Approximate values from a learned model

| Formula | Space group | System | Method | Remark | Result |
|---|---|---|---|---|---|
| BaTi(BO$_3$)$_2$ | #176 | H interstitial defect ($\mathrm{H_{i}}$) | an ML model of the study of a defect (r2SCAN, against HSE06's band edges) | further charges may be stable | defect formation energy at mid-gap under the most favorable growth conditions 0.14 eV |
| Ba$_3$Sn$_2$P$_4$ | #14 | Ge on the P site ($\mathrm{Ge_{P}}$), optimal growth conditions for forming the defect | ML-r2SCAN+rVV10 with HSE06 band edges | further charges may be stable | ΔH$_f$ (E$_F$ = E$_{VBM}$ + E$_g$/2) 0.90 eV |
| HgCd3Te4 | P-4m2 | La on Hg's site, in the growth that favours it most | ML-r2SCAN+rVV10 with HSE06 band edges | further charges may be stable | ΔH$_f$ (E$_F$ = E$_{VBM}$ + E$_g$/2) 1.37 eV |
| CsPrTe$_2$ | #166 | N on the Te site ($\mathrm{N_{Te}}$), optimal growth conditions for forming the defect | ML-r2SCAN+rVV10 with HSE06 band edges | further charges may be stable | ΔH$_f$ (E$_F$ = E$_{VBM}$ + E$_g$/2) 1.69 eV |
| MgHg2S3 | Imm2 | Sn on Hg's site | an ML model of the study of a defect (r2SCAN+rVV10, against HSE06's band edges, with one trapped carrier's self-interaction removed) | further charges may be stable | defect formation energy at mid-gap under the most favorable growth conditions 0.02 eV |
| LuBi$_3$O$_6$ | #148 | O vacancy ($\mathrm{V_{O}}$), optimal growth conditions for forming the defect | ML-r2SCAN with HSE06 band edges | further charges may be stable | ΔH$_f$ (E$_F$ = E$_{VBM}$ + E$_g$/2) 0.70 eV |
| CaGeO$_3$ | #62 | Li on the Ca site ($\mathrm{Li_{Ca}}$), optimal growth conditions for forming the defect | ML-r2SCAN with HSE06 band edges | further charges may be stable | ΔH$_f$ (E$_F$ = E$_{VBM}$ + E$_g$/2) 1.14 eV |
| Sn3GeO8 | Immm | As on O's site, in the growth that favours it most | ML-r2SCAN with HSE06 band edges | further charges may be stable | ΔH$_f$ (E$_F$ = E$_{VBM}$ + E$_g$/2) 2.51 eV |
| Tl2O3 | C2/m | Pb on Tl's site | an ML model of the study of a defect (r2SCAN, against HSE06's band edges) | further charges may be stable | defect formation energy at mid-gap under the most favorable growth conditions -0.74 eV |
| SiC | #186 | B on the Si site ($\mathrm{B_{Si}}$) | an ML model of the study of a defect (r2SCAN, against HSE06's band edges) | further charges may be stable | defect formation energy at mid-gap under the most favorable growth conditions 1.50 eV |
| Ba$_3$MgPtO$_6$ | #167 | Mg antisite on the Pt site ($\mathrm{Mg_{Pt}}$), optimal growth conditions for forming the defect | ML-r2SCAN with HSE06 band edges | further charges may be stable | ΔH$_f$ (E$_F$ = E$_{VBM}$ + E$_g$/2) -0.43 eV |
| Sr3AlAs3 | Cmce | Si on As's site | an ML model of the study of a defect (r2SCAN+rVV10, against HSE06's band edges) | further charges may be stable | defect formation energy at mid-gap under the most favorable growth conditions 1.08 eV |
| Ga2Se3 | C2/m | Co on Se's site, in the growth that favours it most | ML-r2SCAN with HSE06 band edges | further charges may be stable | ΔH$_f$ (E$_F$ = E$_{VBM}$ + E$_g$/2) 1.83 eV |
| MgS | Fm-3m | F on S's site, in the growth that favours it most | ML-r2SCAN with HSE06 band edges | further charges may be stable | ΔH$_f$ (E$_F$ = E$_{VBM}$ + E$_g$/2) 0.24 eV |
| SO$_3$ | #14 | P on the S site ($\mathrm{P_{S}}$) | an ML model of the study of a defect (r2SCAN, against HSE06's band edges) | further charges may be stable | defect formation energy at mid-gap under the most favorable growth conditions 1.19 eV |
| Mg2Si2As3P | C2 | O on P's site, in the growth that favours it most | ML-r2SCAN with HSE06 band edges | further charges may be stable | ΔH$_f$ (E$_F$ = E$_{VBM}$ + E$_g$/2) 2.28 eV |